amorphous Si-Sc-O-N (cation ratio Si:Sc = 72:28, N/(N+O) = 0.38) / ML-HSE06 (remark: a learned potential made the glass) / estimated band gap including tail states 4.19 eV
amorphous Y56As38Ti6 oxynitride with 14% N / ML-HSE06 (remark: a learned potential made the glass) / estimated band gap including tail states 4.02 eV
amorphous Si–Sb–Te–Se (20 at.% Si, 7 at.% Sb, 8 at.% Te and 65 at.% Se) / ML-r2SCAN+D3 (remark: a learned potential made the glass) / estimated E<sub>gap</sub> (excl. tail states) 1.76 eV
amorphous tantalum strontium oxide (Sr/(Ta+Sr) = 0.19) / ML-r2SCAN (remark: a learned potential made the glass) / estimated band gap including tail states 3.69 eV
amorphous Si–As–Te (11 at.% Si, 10 at.% As and 79 at.% Te) / ML-HSE06 (remark: a learned potential made the glass) / estimated E<sub>gap</sub> (excl. tail states) 1.34 eV
amorphous Ge–Si–Sb–Se (32 at.% Ge, 28 at.% Si, 14 at.% Sb and 26 at.% Se) / ML-r2SCAN+D3 (remark: a learned potential made the glass) / estimated E<sub>gap</sub> (excl. tail states) 1.29 eV
amorphous SiLaTiO<sub>x</sub> (Si:La:Ti = 55:40:5) / ML-HSE06 (remark: a learned potential made the glass) / estimated band gap including tail states 5.26 eV
amorphous Sb15Ge4Te54Se27 / ML-r2SCAN+D3 (remark: a learned potential made the glass) / estimated E<sub>gap</sub> (excl. tail states) 0.98 eV